A fitted model's guesses for materials that may not exist (not calculations).

Formula	Space group	Case	Theory	Result
Co12Ga5Al2Na5	#148	-	ML-DFT-r2SCAN	E_f -0.01 eV per atom
Au10Pt6IrAl2	#2	(-112) surface	ML-DFT-r2SCAN	vacuum work function 5.26 eV